# Machine-learning estimates for possibly hypothetical materials (not calculations)

At the ML-r2SCAN level, Ti3Al7Si2 [Immm] shows a bulk resistivity at room temperature of 21.2 uOhm cm.
According to ML-r2SCAN+rVV10, K2Cu2ThSe4 [C2/m] has an estimated energy gap of 0.97 eV.
According to ML-r2SCAN, V3Si on 4H-SiC(000-1) has an areal energy density of the interface of 1.97 J m⁻².
According to an ML model of a dielectric-dependent hybrid+SOC, the β-AlGa0.75In0.25O3/β-Al0.5In0.25Ga1.25O3 heterojunction (substrate: β-Al1.5In0.5O3(001)) (remark: this method failed a lab check) has a VBO (β-AlIn0.25Ga0.75O3 − β-Al0.5In0.25Ga1.25O3) of -0.21 eV.
At the ML-r2SCAN, quasi-harmonic to first order level, Sc4Ni2Sn5 [P2/m] shows a mean linear thermal expansion coefficient at room temperature from r2SCAN of 13.4 ppm/°C.
At the ML-r2SCAN+rVV10 level, a KErS2(10-14) (R-3m)/CuInSe2(110) (I-42d) stack (remark: this method failed a lab check) shows a separation work of 0.59 J m⁻².
At the ML-r2SCAN+U level, Cr4PtF12 [I4/mmm] shows an effective mass of electrons of 2.67 m_0.
According to ML-r2SCAN, Mg8Zn3Fe4Ni5Au [P4/mmm] has an estimated energy gap of 0.00 eV.
According to ML-r2SCAN+rVV10, Al2In3Ga4Sb6As3 [P-1] has an estimated energy gap of 0.42 eV.
According to ML-r2SCAN, Ba2TaSbP2 [Pnma] has an effective mass of electrons of 0.62 m_0.
At the ML-HSE06 level, Li5Tm4Sn4O16F [I-4] shows an optical dielectric constant of 3.48.
According to ML-r2SCAN+rVV10, H23C17N4O9 [P-1] has a G-modulus of 7.5 GPa.
At the ML-r2SCAN level, Pd2Ga3 [P63/mmc] shows an estimated energy gap of 0.00 eV.
At the ML-r2SCAN level, HgMg4S5 [I-4m2] shows an average lattice thermal conductivity κL at room temperature without isotope scattering (Boltzmann transport equation, r2SCAN) of 5.1 W/(m K).
According to ML-r2SCAN+rVV10, the ZrSiTe–ZrS2 monolayer interface has an unrelaxed W_sep of 0.26 J m⁻².
According to ML-r2SCAN+U, Mg14MnTiO16 [Pmmm] has an effective mass of electrons of 0.38 m_0.
At the ML-r2SCAN+rVV10 level, SrCaZnSb2 [Cmc2_1] shows an estimated energy gap of 0.33 eV.
According to an ML model of the study of a defect (r2SCAN, against HSE06's band edges), Mn on In's site in Ba3LaInP4 [R3m] (remark: further charges may be stable) has a formation energy of the defect with the Fermi level at mid-gap, under growth conditions that favour it of 0.36 eV.
At the ML-r2SCAN+rVV10 level, amorphous S41Zr36B18Ta5 oxide (remark: a learned potential made the glass) shows an energy of formation from the elements of -2.68 eV/atom.
At the ML-r2SCAN+rVV10 level, P4/nmm BaHfN2(001) on P-6m2 NbN(10-10) (remark: this method failed a lab check) shows a separation work of 0.94 J m⁻².
At the ML-r2SCAN with HSE06 band edges level, niobium substituting for copper in Cu2TiSe3 [C2/m] (defect formation energy minimized over growth conditions) (remark: further charges may be stable) shows a formation energy ΔEf with the Fermi level at the center of the bandgap of 1.99 eV.
According to ML-r2SCAN, the (010) surface of Na6Mn3TlPd2Se9 [Fdd2] has an ionization energy of 4.41 eV.
At the ML-r2SCAN level, the (001) surface of Ca2CdZnS4 [I-42m] shows an ionization energy of 5.85 eV.
At the ML-r2SCAN level, La2Zn3CuSn6 [P-6m2] shows a bulk resistivity at room temperature of 39.2 uOhm cm.